Surrogate-model predictions

We ran estimated r2SCAN+rVV10 on NiS(10-11) with a Ta4N5(001) overlayer and found that its work of separation (WoS) is 1.64 J/m².